Estimates, from a fitted model

For each compound: ML-estimated indentation hardness [GPa]; ML-estimated polycrystalline Young's modulus [GPa]; ML-estimated total thermal conductivity [W/(m K)]; ML-estimated incompressibility [GPa]
ErAgCdS3, 1.76 62 1.0 62
ZnNi3, 2.46 182 63 162
MgBPt3, 6.4 194 41 198
K2CaO2 [Immm, orthorhombic], 1.74 64 3.6 49.8
Sc2PtPd5B, 5.9 172 22 178
La4LuSi6Ni8, 6.6 128 11 108
ScRh3N, 5.5 236 4.5 235
CsMo3F19, 1.53 20.0 1.1 11.2
Ta3O2 [Fddd, orthorhombic], 12.6 312 7.9 293
Cd0.95Au0.05, 0.81 49.9 66 55
HfNb2, 2.91 75 17 140
Gd6Mn22.54Si0.46, 5.2 131 3.8 79
ZnTi2Ni2Pd2Ge4, 6.2 167 3.8 148
Mg2.97Tb0.03Sb2 [P-3m1, trigonal], 0.62 40.3 1.6 38.7
Co2BO, 9.8 200 12 206
B2Rh, 17.1 302 49 260
HoNiGe2, 3.52 123 18 111
Nb0.2Mn2.8, 7.6 199 5.4 136
Nb0.4Ta0.6, 1.06 142 49 185
CsMg2Sb2 [P-3m1, trigonal], 1.91 37.8 2.0 23.8
Mn0.58Fe0.1547Pt0.232Ga0.3333, 4.80 144 8 126
Pt0.55Zr0.45B2, 19.8 353 25 248
Bi2Mo5O13, 7.1 173 3.9 145
V5GaNi2, 8.4 214 7.8 185
CaZn2Bi2, 1.59 44.2 2.1 47.2
NSiTa3, 16.2 342 18 268
ScAgAs2, 2.45 102 16 87